These calculated values have been blurred a little, so none is exact

## HfZrO4 (Pc), C on O's site next to a vacancy of O, an ordered alloy
approximate HSE06 results
transition level above valence band (-2/-4): 5.76 eV